Output of a DFT surrogate

Calculations on amorphous 78.8SiO2-15.8Al2O3-5.5Sc2O3 (mol%) with ML-r2SCAN (remark: a learned potential made the glass) yield a ΔEf of -3.01 eV/atom.
With ML-r2SCAN+D3, we obtain for a-Si13As35Te18Se34 (remark: a learned potential made the glass) a ΔEf of -0.07 eV/atom.
Calculations on amorphous Sr40Sc31Ta17Si12 oxide with ML-r2SCAN (remark: a learned potential made the glass) yield a ΔEf of -3.31 eV/atom.
Calculations on amorphous Cu55Si45 oxynitride with 12% N with ML-r2SCAN (remark: a learned potential made the glass) yield a ΔEf of -2.14 eV/atom.
Calculations on amorphous Sb44Al31Ta25 oxynitride with 23% N with ML-r2SCAN (remark: a learned potential made the glass) yield a ΔEf of -2.08 eV/atom.
Calculations on amorphous Ge37As23Se40 with ML-r2SCAN+D3 (remark: a learned potential made the glass) yield a ΔEf of -0.05 eV/atom.
With ML-r2SCAN+D3, we obtain for amorphous Sb14As6Se71S9 (remark: a learned potential made the glass) a ΔEf of 0.01 eV/atom.
Calculations on a-Si13As4Te83 with ML-r2SCAN+D3 (remark: a learned potential made the glass) yield a ΔEf of 0.08 eV/atom.